| formula | symmetry | system | method | remark | result |
|---|---|---|---|---|---|
| FeAl2(PO4)3 | P1 | - | ML-r²SCAN+U | without LO-TO splitting | highest optical phonon frequency at Γ 1233 cm^-1 |
| NiCu6Sn | P2_1/m | - | ML-r2SCAN meta-GGA | - | plasma energy 6.00 eV |
| a-Ga0.5Si0.5O0.7N0.7 on top of 4H-SiC | - | - | ML-r²SCAN with hybrid band edges | a learned potential made the glass; this method failed a lab check | electron injection barrier 0.35 eV |
| amorphous SiO2/HfO2 stack with an oxide layer whose cations are 75% europium and 25% lutetium | - | - | ML-r2SCAN meta-GGA | a learned potential made the glass; this method failed a lab check; the HfO2 is largely crystalline | threshold voltage shift -0.379 V |
| SrRhAl2 | Cmcm | - | ML-r2SCAN meta-GGA | - | plasma energy 4.31 eV |
| In10SnS14 | Pm | - | ML-r²SCAN+rVV10 | - | hole eff. mass 1.72 m_0 |
| PbMnO3 | P63/mmc | (21-30) surface, from the bulk band edges | ML-r²SCAN+U | - | valence band maximum below the vacuum level 5.41 eV |
| amorphous Ge–Si–As–Se (31 at.% Ge, 18 at.% Si, 21 at.% As and 30 at.% Se) | - | - | ML-r²SCAN+D3 | a learned potential made the glass | estimated Eg excluding tail states 1.39 eV |
| YHfNi2Si2 | P312 | - | ML-r2SCAN meta-GGA | - | estimated VBM–CBM gap 0.00 eV |
| InSe | I4/m | (110) surface, from the bulk band edges | ML-r²SCAN+rVV10 | - | valence band maximum below the vacuum level 5.30 eV |
| GdGeBr | C2/m | - | ML-r²SCAN+rVV10 | - | bulk elastic modulus 33.1 GPa |
| ScGa3 contact on CdSe (0001) | - | - | ML-r2SCAN meta-GGA | - | specific interfacial energy -0.51 J m-2 |